None of the values below was calculated or measured; each is a machine-learned estimate of what the named method would yield. Some random noise has been added.

If surrogate r²SCAN is used for the Al_i defect at the plane of contact between NbGe2 and Si(001) (remark: an idealized interface), the resulting segregation energy (best interface site versus semiconductor bulk, negative values favour pile-up) is -1.8 eV.
In the case of a single B atom replacing Si sitting between the Ga (α-gallium) film and the Si(110) surface (remark: an idealized interface), the interfacial dopant segregation energy from surrogate r²SCAN is about -0.8 eV.
This section concerns B on Si's site next to Fe on Ge's site in zinc-blende SiGe (F-43m, an ordered alloy), whose binding energy (positive if they attract) (between neutral defects) in surrogate HSE is 0.2 eV.
Here the interfacial segregation energy for the Cr_i defect located at the Si(001)/ZrIr2 (relaxed from COD 1522490) boundary (remark: an idealized interface) is given by surrogate r²SCAN as about -1.4 eV.
Entry for a defect pair of Co incorporated on the B sublattice and the W interstitial in zinc blende BN: surrogate HSE binding energy (positive if they attract) (between neutral defects) = 2.7 eV.
Q: What is the surrogate HSE binding energy E_b for neutral defects (> 0 is attractive) for substitutional Mg on the Si site neighboring the Au interstitial (Mg_Si–Au_i) in zinc-blende SiGe (ordered alloy)? A: 1.8 eV.
The surrogate HSE value of the interstitial trapping energy (energy before capture minus energy after, neutral charge states throughout) for C at an interstitial site added to the vacancy-centred Sn2V cluster in diamond-cubic Ge (Fd-3m) is 4.56 eV.
Result for a vacancy on the zinc sublattice paired with the palladium interstitial in zinc-blende SZn (No. 216), surrogate HSE level, binding energy of the complex (positive if bound) for neutral defects: 4.7 eV.
With exchange and correlation described by surrogate r²SCAN, the best-site segregation energy for the Al interstitial at the interface that Ge(110) forms with CaGe (remark: an idealized interface) is about -1.5 eV.
In the case of a Pt–Sn defect pair (Pt_i–Sn_In) in ZB InP, the binding energy of the complex (neutral pair from neutral constituents, positive = bound) from surrogate HSE is 0.3 eV.
The surrogate r2SCAN+rVV10 relaxed separation energy per unit area for an overlayer of Pt(111) on HfO2(001) (baddeleyite type) with 2/3 ML of F at the buried interface (remark: this method failed a lab check: a work of adhesion's change between two substrates) is 2.32 J/m2.
